Estimated by a model fitted to DFT

Formula  Theory  Remark  Work of separation [J/m²]
Pm-3m TiRe(110)/P6$_{3}$/mmc Mg(0001) interface  ML-predicted r²SCAN+rVV10  -  2.89
Fm-3m TiN(100)/C2/m In$_{2}$Ge$_{2}$O$_{7}$(110) interface  ML-predicted r²SCAN+rVV10  this method failed a lab check: work of separation  1.82
P6$_{3}$/mmc Tc(10-10)/P6$_{3}$/mmc Tm(10-10) interface  ML-predicted r²SCAN+rVV10  -  3.93
Immm Na$_{2}$PtO$_{2}$(011)/Fddd Sc$_{2}$S$_{3}$(001) interface  ML-predicted r²SCAN+rVV10  -  0.98
R-3c LaCuO3(01-12) on Fm-3m MnSe(100)  ML-predicted r²SCAN+rVV10  this method failed a lab check: work of separation  2.24
cubic GaAs(110)/cubic Rb2PtCl6(110) stack  ML-predicted r²SCAN+rVV10  -  0.32
Fm-3m AgBr(100)/I-42d CaGeN$_{2}$(001) interface  ML-predicted r²SCAN+rVV10  -  0.93
Pm-3m HoHg(110)/Fm-3m Rh(110) interface  ML-predicted r²SCAN+rVV10  -  4.16
Pm-3n Nb$_{3}$Sn(110)/F-43m AlSb(110) interface  ML-predicted r²SCAN+rVV10  this method failed a lab check: work of separation  3.15
Fd-3m ZrMo$_{2}$(110)/Pmn2$_{1}$ Te$_{2}$SO$_{7}$(010) interface  ML-predicted r²SCAN+rVV10  this method failed a lab check: work of separation  1.49
Fm-3m NbN(100)/I4/mmm Ca$_{4}$As$_{2}$O(001) interface  ML-predicted r²SCAN+rVV10  this method failed a lab check: work of separation  1.09
I-42d ZnSnP2(100) on P21/m HfSe3(001)  ML-predicted r²SCAN+rVV10  -  0.19
I4/mmm La$_{2}$BiO$_{2}$(101)/Fm-3m K$_{2}$S(110) interface  ML-predicted r²SCAN+rVV10  this method failed a lab check: work of separation  0.66
Cmcm VB(010) on F-43m NbRuSb(110)  ML-predicted r²SCAN+rVV10  this method failed a lab check: work of separation  3.95
P42/nmc Nb4O5(201) on Pnnm RuSb2(010)  ML-predicted r²SCAN+rVV10  this method failed a lab check: work of separation  1.69
Fm-3m Co$_{2}$MnSi(110)/P6/mmm YSi$_{2}$(10-10) interface  ML-predicted r²SCAN+rVV10  -  3
Pnma NiSi(011) on Pm-3m TmAu(110)  ML-predicted r²SCAN+rVV10  -  2.86
I4/mcm Hf$_{2}$Si(001)/P4$_{2}$/mnm ZnF$_{2}$(100) interface  ML-predicted r²SCAN+rVV10  this method failed a lab check: work of separation  2.74
I-42d CuInSe$_{2}$(103)/F-43m CdS(110) interface  ML-predicted r²SCAN+rVV10  -  0.6
P213 FeSi(100) on Fm-3m Rb2Te(110)  ML-predicted r²SCAN+rVV10  -  0.73
R-3m RbDyO$_{2}$(10-11)/I-42d MgGeP$_{2}$(110) interface  ML-predicted r²SCAN+rVV10  -  0.82
Pnma BaI$_{2}$(001)/P6$_{3}$mc BeO(10-10) interface  ML-predicted r²SCAN+rVV10  -  0.45
Li(110) on HfGeO4(112) (scheelite structure)  ML-predicted r²SCAN+rVV10  this method failed a lab check: a work of adhesion's change between two substrates  2.69
Pnnm CuSe$_{2}$(001)/P4/mbm Hf$_{3}$Si$_{2}$(111) interface  ML-predicted r²SCAN+rVV10  -  3.77
P4/mmm MnPt(101)/P6$_{3}$/mmc Tb(10-10) interface  ML-predicted r²SCAN+rVV10  -  3.56
R-3m Bi$_{4}$Se$_{3}$(0001)/Fd-3m YPt$_{2}$(111) interface  ML-predicted r²SCAN+rVV10  -  2.48
P-31m Ta$_{2}$N(11-2-1)/P6/mmm ZrB$_{2}$(0001) interface  ML-predicted r²SCAN+rVV10  -  5.42
Pnnm CrB$_{4}$(001)/P2$_{1}$/c MoO$_{2}$(10-1) interface  ML-predicted r²SCAN+rVV10  -  2.9
Im-3m Li(111)/P6/mmm AlB$_{2}$(10-11) interface  ML-predicted r²SCAN+rVV10  -  2
P6$_{3}$/mmc Ti$_{2}$AlN(0001)/R-3c NdAlO$_{3}$(11-20) interface  ML-predicted r²SCAN+rVV10  this method failed a lab check: work of separation  2.56
P6$_{3}$/mmc VP(10-10)/I4/mcm KN$_{3}$(001) interface  ML-predicted r²SCAN+rVV10  this method failed a lab check: work of separation  0.6
R-3 Ba$_{2}$BiSbO$_{6}$(0001)/P-3m1 Mg$_{3}$Nb$_{6}$O$_{11}$(0001) interface  ML-predicted r²SCAN+rVV10  -  2.27